A fitted model's guesses for real and hypothetical materials.

At the ML-r²SCAN with HSE06 band edges level, a substitutional Sn impurity at the Gd site (SnGd) in Gd2Th2UO10 (R-3m) (at the chemical potential limit most favorable to the defect) (remark: further charges may be stable) shows a formation energy with Fermi level in mid gap of 0.5 eV. At the ML-r²SCAN, from the Fermi surface level, VFeAl (Imma) shows a mean plasma frequency of 2.8 eV. According to ML-HSE06 + spin-orbit coupling, the junction between In0.1875Al0.125Ga0.6875As0.75P0.25 and In0.4375Al0.4375Ga0.125P, pseudomorphic on GaAs(001) (remark: this method failed a lab check) has a hole barrier from the first layer into the second of 0.6 eV. At the ML-r2SCAN level, Ba2HfZr2S8 (R-3m) shows an electronic permittivity by r2SCAN of 6.4. According to ML-r²SCAN+rVV10, a Cd (0001)/Zr-ended SrZrO3 (010) (orthorhombic perovskite type) stack (remark: this method failed a lab check) has a work of separation of 0.7 J/m². At the ML-r2SCAN level, NbW7 (P4/mmm) shows a plasma frequency of 6.4 eV. At the ML-r2SCAN level, ErFe2B2C (P2_1) shows an energy of formation of -0.4 eV/atom. At the ML-r2SCAN level, CaTaAsO6 (Pna2_1) (temperature: 300) shows a mean lattice thermal conductivity with one isotope of each element at 300 K by the Boltzmann equation in r2SCAN of 6 W/(m K). According to ML-r2SCAN, Cs2SiS3 (P-1) has an energy of formation of -1.4 eV/atom. According to ML-HSE06, a substitutional N impurity at the Se site (NSe) in RbCuSe (Pnma) (remark: further charges may be stable) has a transition level above valence band (0/-1) of 1.8 eV. According to ML-HSE06, a substitutional Ti impurity at the Nb site (TiNb) in Ag3NbSe2S2 (Cmm2) (remark: further charges may be stable) has a transition level above valence band (0/-1) of 0.2 eV. According to ML-r2SCAN, Ba3Mg4Ag2 (C2/m) has a shear modulus of 9 GPa. According to ML-r2SCAN, MgCa2RuO5 (Immm) has a bulk modulus of 155 GPa. According to ML-HSE06, a substitutional Al impurity at the Sr site (AlSr) in Sr4CdO5 (P-1) (remark: further charges may be stable) has a transition level above valence band (0/-1) of 3.7 eV. At the ML-HSE06 level, the (3 3 -1) face of Na2MnGe2S6 (Cc) (from the bulk band edges) shows an ionization energy of 6.5 eV. At the ML-HSE06 level, Sb5(NbN4)6 (P1) shows a predicted band gap of 0.1 eV.